{"formula": "Bi(01-12) contact to 1L-phosphorene", "xc": "ML-r2SCAN+rVV10 with HSE06 band edges", "remark": "this method failed a lab check", "Schottky barrier height for electrons [eV]": 0.48}
{"formula": "TaC(100) contact to 1L-SnO", "xc": "ML-r2SCAN+rVV10 with HSE06 band edges", "remark": "this method failed a lab check", "Schottky barrier height for electrons [eV]": 1.30}
{"formula": "Pd(110) contact to 1L-Sb2Te3", "xc": "ML-r2SCAN+rVV10 with HSE06 band edges", "remark": "this method failed a lab check", "Schottky barrier height for electrons [eV]": 0.07}
{"formula": "Pt(111) contact to 1L-arsenene", "xc": "ML-r2SCAN+rVV10 with HSE06 band edges", "remark": "this method failed a lab check", "Schottky barrier height for electrons [eV]": 0.91}
{"formula": "NiSi2(111) contact to 1L-WSi2N4", "xc": "ML-r2SCAN+rVV10 with HSE06 band edges", "remark": "this method failed a lab check", "Schottky barrier height for electrons [eV]": 1.47}
{"formula": "monolayer SnSe on Y(10-10)", "xc": "ML-r2SCAN+rVV10 with HSE06 band edges", "remark": "this method failed a lab check", "Schottky barrier height for electrons [eV]": 0.66}
{"formula": "monolayer BiOCl on Pb(110)", "xc": "ML-r2SCAN+rVV10 with HSE06 band edges", "remark": "this method failed a lab check", "Schottky barrier height for electrons [eV]": -0.34}
{"formula": "Ni(111) contact to 1L-GeSe", "xc": "ML-r2SCAN+rVV10 with HSE06 band edges", "remark": "this method failed a lab check", "Schottky barrier height for electrons [eV]": 0.88}
{"formula": "Pb(110) contact to 1L-WSi2N4", "xc": "ML-r2SCAN+rVV10 with HSE06 band edges", "remark": "this method failed a lab check", "Schottky barrier height for electrons [eV]": 0.63}
{"formula": "AuAl2(111) contact to 1L-antimonene", "xc": "ML-r2SCAN+rVV10 with HSE06 band edges", "remark": "this method failed a lab check", "Schottky barrier height for electrons [eV]": 0.73}
{"formula": "monolayer h-BN on Re(10-10)", "xc": "ML-r2SCAN+rVV10 with HSE06 band edges", "remark": "this method failed a lab check", "Schottky barrier height for electrons [eV]": 2.43}
{"formula": "Pd(110) contact to 1L-WSSe (S side down)", "xc": "ML-r2SCAN+rVV10 with HSE06 band edges", "remark": "this method failed a lab check", "Schottky barrier height for electrons [eV]": 0.89}